Neural-network predictions for known or invented materials (not calculations):

Q: What does ML-r2SCAN+rVV10 with HSE06 band edges give for a hexagonal hafnium (0001)/BaRuS₃ (100) (Pm-3m) stack, fit 3 (remark: this method failed a lab check)?
A: The electron barrier is -0.03 eV.

Task: estimate the ML-r2SCAN+rVV10 with HSE06 band edges result for a hexagonal hafnium diboride (10-11)/rhombohedral Ga₇Te₁₀ (01-12) stack (remark: this method failed a lab check).
Answer: electron barrier 0.85 eV

Task: estimate the ML-r2SCAN+rVV10 with HSE06 band edges result for a tetragonal Hf₃Ge₂ (100)/tetragonal tellurium dioxide (110) stack (remark: this method failed a lab check).
Answer: electron barrier 1.66 eV

Q: What does ML-r2SCAN+rVV10 with HSE06 band edges give for a tetragonal Hf₃Si₂ (110)/cubic rubidium bromide (100) stack, fit 2 (remark: this method failed a lab check)?
A: The electron barrier is 0.55 eV.

Q: What does ML-r2SCAN+rVV10 with HSE06 band edges give for a tetragonal titanium hydride (101)/rhombohedral boron suboxide (01-12) stack (remark: this method failed a lab check)?
A: The electron barrier is 1.00 eV.

Q: What does ML-r2SCAN+rVV10 with HSE06 band edges give for a tetragonal Zr₂Ni (211)/hexagonal manganese telluride (11-20) stack (remark: this method failed a lab check)?
A: The electron barrier is 0.55 eV.

Task: estimate the ML-r2SCAN+rVV10 with HSE06 band edges result for a cubic tantalum nitride (100)/hexagonal KSnAs (10-10) stack (remark: this method failed a lab check).
Answer: electron barrier 0.86 eV

Q: What does ML-r2SCAN+rVV10 with HSE06 band edges give for a tetragonal iron platinum (001)/cubic sodium hydride (100) stack (remark: this method failed a lab check)?
A: The electron barrier is 1.55 eV.

Task: estimate the ML-r2SCAN+rVV10 with HSE06 band edges result for an orthorhombic hafnium disilicide (010)/cubic magnesium scandium sulfide (110) stack (remark: this method failed a lab check).
Answer: electron barrier 0.30 eV

Q: What does ML-r2SCAN+rVV10 with HSE06 band edges give for an orthorhombic nickel monosilicide (001)/cubic strontium sulfide (100) stack (remark: this method failed a lab check)?
A: The electron barrier is 0.89 eV.

Q: What does ML-r2SCAN+rVV10 with HSE06 band edges give for a cubic trinickel silicide (100)/tetragonal NaMgAs (001) stack (remark: this method failed a lab check)?
A: The electron barrier is 0.17 eV.

Q: What does ML-r2SCAN+rVV10 with HSE06 band edges give for a monoclinic Ni₃Sn₄ (20-1)/rhombohedral molybdenum disulfide (0001) stack (remark: this method failed a lab check)?
A: The electron barrier is 0.50 eV.

Task: estimate the ML-r2SCAN+rVV10 with HSE06 band edges result for I41md NbP(001) on Fd-3m ZnGa2O4(100), fit 2 (remark: this method failed a lab check).
Answer: electron barrier 0.68 eV

Task: estimate the ML-r2SCAN+rVV10 with HSE06 band edges result for a tetragonal tantalum tetratelluride (100)/monoclinic SrBiO₃ (010) stack (remark: this method failed a lab check).
Answer: electron barrier 0.17 eV

Q: What does ML-r2SCAN+rVV10 with HSE06 band edges give for a cubic aluminum (100)/tetragonal lanthanum fluorosulfide (001) stack (remark: this method failed a lab check)?
A: The electron barrier is -0.23 eV.

Task: estimate the ML-r2SCAN+rVV10 with HSE06 band edges result for a tetragonal Ti₅Se₄ (110)/monoclinic vanadium pentoxide (001) stack (remark: this method failed a lab check).
Answer: electron barrier 0.32 eV

Task: estimate the ML-r2SCAN+rVV10 with HSE06 band edges result for a cubic sodium (110)/rhombohedral RbLaO₂ (0001) stack (remark: this method failed a lab check).
Answer: electron barrier 4.14 eV

Task: estimate the ML-r2SCAN+rVV10 with HSE06 band edges result for a cubic aluminum (111)/monoclinic lanthanum niobate (110) stack (remark: this method failed a lab check).
Answer: electron barrier 1.42 eV

Task: estimate the ML-r2SCAN+rVV10 with HSE06 band edges result for a hexagonal titanium (0001)/cubic calcium selenide (100) stack (remark: this method failed a lab check).
Answer: electron barrier 0.14 eV

Task: estimate the ML-r2SCAN+rVV10 with HSE06 band edges result for a tungsten (110) (Im-3m)/tetragonal AgLaOS (001) stack, fit 3 (remark: this method failed a lab check).
Answer: electron barrier 1.13 eV

Task: estimate the ML-r2SCAN+rVV10 with HSE06 band edges result for an orthorhombic Y₃Ge₄ (001)/tetragonal hafnium oxide (001) stack (remark: this method failed a lab check).
Answer: electron barrier 1.38 eV

Task: estimate the ML-r2SCAN+rVV10 with HSE06 band edges result for a tetragonal platinum manganese (110)/tetragonal Ba₂OTe (001) stack (remark: this method failed a lab check).
Answer: electron barrier 0.47 eV

Q: What does ML-r2SCAN+rVV10 with HSE06 band edges give for a cubic SrHg (110)/cubic zirconia (110) stack, fit 3 (remark: this method failed a lab check)?
A: The electron barrier is 0.75 eV.

Task: estimate the ML-r2SCAN+rVV10 with HSE06 band edges result for a cubic V₃Ge (110)/monoclinic zirconia (11-1) stack (remark: this method failed a lab check).
Answer: electron barrier 0.99 eV

Task: estimate the ML-r2SCAN+rVV10 with HSE06 band edges result for a cubic NdZn (110)/cubic mercuric fluoride (100) stack (remark: this method failed a lab check; 4f levels left out).
Answer: electron barrier -0.19 eV

Task: estimate the ML-r2SCAN+rVV10 with HSE06 band edges result for an orthorhombic dimolybdenum carbide (111)/tetragonal copper zinc germanium selenide (001) stack (remark: this method failed a lab check).
Answer: electron barrier 0.31 eV

Q: What does ML-r2SCAN+rVV10 with HSE06 band edges give for a hexagonal technetium (0001)/orthorhombic Sr₂Sn (001) stack (remark: this method failed a lab check)?
A: The electron barrier is 0.29 eV.

Task: estimate the ML-r2SCAN+rVV10 with HSE06 band edges result for a cubic aluminum (100)/cubic rubidium chloride (100) stack (remark: this method failed a lab check).
Answer: electron barrier 2.88 eV

Q: What does ML-r2SCAN+rVV10 with HSE06 band edges give for a hexagonal niobium digermanide (0001)/cubic aluminum arsenide (100) stack (remark: this method failed a lab check)?
A: The electron barrier is 1.13 eV.

Q: What does ML-r2SCAN+rVV10 with HSE06 band edges give for a tetragonal dimolybdenum nitride (001)/cubic germanium telluride (100) stack (remark: this method failed a lab check)?
A: The electron barrier is 0.19 eV.

Task: estimate the ML-r2SCAN+rVV10 with HSE06 band edges result for a hexagonal rhenium (10-10)/tetragonal cadmium tin arsenide (110) stack (remark: this method failed a lab check).
Answer: electron barrier -0.39 eV

Q: What does ML-r2SCAN+rVV10 with HSE06 band edges give for C2/m TaTe2(20-1) on P41212 TeO2(101) (remark: this method failed a lab check)?
A: The electron barrier is 2.15 eV.